Properties predicted by machine learning

We ran ML-r2SCAN on Ni₂Pd₅Te₅ (No. 12) and found that its ρλ figure of merit along the worst transport axis is 22.8 ×10⁻¹⁶ Ω m².

We ran ML-r2SCAN on MgCu₆Al (No. 38) and found that its ω_p,min is 6.84 eV.